{"compound": "Sc₃In on top of GaSb(110)", "method": "ML-r2SCAN with HSE06 band edges", "remark": "this method failed a lab check", "electron injection barrier [eV]": 0.2}
{"compound": "Sn₃Ag₆Zn₈Te₁₆Se", "space_group": "P2₁", "method": "ML-r2SCAN+rVV10", "average lattice thermal conductivity κL at 300 K without isotope scattering (Boltzmann transport equation, r2SCAN) [W/m·K]": 1.3}
{"compound": "NpCaF₆", "space_group": "Fm3̄m", "method": "ML-r2SCAN", "shear modulus [GPa]": 23}
{"compound": "AgCuPd₂", "space_group": "R3̄m", "method": "ML-r2SCAN+rVV10", "shear modulus [GPa]": 52}
{"compound": "ZnTe/InAlSb (In content 12.5%) heterostructure on ZnTe(001)", "method": "ML-HSE06 + SOC", "remark": "this method failed a lab check", "Ec(In₀.₁₂₅Al₀.₈₇₅Sb) - Ec(ZnTe) [eV]": -0.2}
{"compound": "La2O3", "space_group": "Ia-3", "system": "Mg on La's site", "method": "ML-r2SCAN with HSE06 band edges", "remark": "further charges may be stable", "charge-state transition level (-/0) referenced to the VBM [eV]": 1.1}
{"compound": "YPd", "space_group": "Cmcm", "method": "ML-r2SCAN", "shear modulus [GPa]": 27}
{"compound": "ThCu₂In₂Te₄", "space_group": "C2/m", "method": "ML-r2SCAN+rVV10", "predicted bandgap energy [eV]": 0.5}
{"compound": "LaAgTeSe", "space_group": "Fdd2", "method": "ML-r2SCAN+rVV10", "B0 [GPa]": 53}
{"compound": "Ta₄GeC₃", "space_group": "R3̄m", "method": "ML-r2SCAN", "electron-phonon resistivity at 300 K [micro-ohm cm]": 35}
{"compound": "ordered Ba₁.₅Sr₀.₅MgTe₃", "space_group": "C2/m", "method": "ML-HSE06", "high-frequency dielectric constant": 6.1}
{"compound": "Pt₆VBa₁₂Se₂S₁₁", "space_group": "Cmm2", "method": "ML-r2SCAN", "hole effective mass [m_e]": 3.0}
{"compound": "Ga2MoO5", "space_group": "Pbca", "method": "ML-r2SCAN+U", "B0 [GPa]": 203}
{"compound": "SnZr₅Sb₂", "space_group": "I4/mcm", "method": "ML-r2SCAN", "predicted bandgap energy [eV]": 0.0}
{"compound": "Zr₂YF₁₁", "space_group": "P2₁", "method": "ML-r2SCAN", "B0 [GPa]": 64}
{"compound": "AlAsP (P content 68.75%)/InGaP (In content 6.25%) heterostructure on GaP(110)", "method": "ML-HSE06 + SOC", "remark": "this method failed a lab check", "Ev(AlAs₀.₃₁₂₅P₀.₆₈₇₅) - Ev(In₀.₀₆₂₅Ga₀.₉₃₇₅P) [eV]": -0.3}